# Machine-learning estimates for possibly hypothetical materials

Crystal & Theory & Interface energy E_int [J/m2] \\
\hline
HfN on N-terminated diamond(001) & ML-r²SCAN & 1.92 \\